# ML estimates for known or invented materials (not calculations)

| Crystal | Space group | System | Method | Remark | Result |
|---|---|---|---|---|---|
| Pnma MoO3(100) on top of P63/mmc LiO(11-20) | - | - | ML-r²SCAN+rVV10 with HSE06 band edges | - | valence band lineup (MoO3 measured from LiO) -1.73 eV |
| ThOF₂ | P3̄c1 | paired F-on-Th and Th-on-F antisites, charge: 0 | ML-r²SCAN | - | close anti-site pair energy 7.65 eV |
| caesium potassium antimonide | Fm-3m, #225 | point defect Ba_K | ML-HSE06 | further charges may be stable | E(1+/0) - E_VBM 1.78 eV |
| RbCrO4 | Cmcm, #63 | - | ML-r²SCAN+U | - | ΔEf -1.67 eV/atom |
| YSc2PdPt2F21 | P-1 | - | ML-r²SCAN | - | average LTC at 300 K excluding isotope scattering, from r2SCAN Boltzmann transport calculations 1.83 W m⁻¹ K⁻¹ |
| MnHfSb2O8 | Cmmm, #65 | point defect v_O⁰, O-rich | ML-r²SCAN+U | - | E_form 3.54 eV |
| La4CuTePd6 | Pmm2 | - | ML-r²SCAN | - | modulus of rigidity 21.9 GPa |
| CdLaPTe | R3m, #160 | - | ML-r²SCAN+rVV10 | - | modulus of rigidity 20.4 GPa |
| W3Pt/a-HfSiO4, with 4.5 O/nm² at the interface | - | - | ML-r²SCAN | a learned potential made the glass; this method failed a lab check | eWF 4.86 eV |
| NaIrAsO6 | P-31c, #163 | - | ML-r²SCAN | - | valence-band hole effective mass 3.8 m_e |
| non-crystalline Ti19Sn11.5Al3.4O66.1 | - | - | ML-r²SCAN+rVV10 | a learned potential made the glass | ΔEf -2.78 eV/atom |
| La(111) on a MgSiN2(100) (β-NaFeO2 type) substrate | - | - | ML-r²SCAN+rVV10 with HSE06 band edges | - | Ec − EF at the interface 2.65 eV |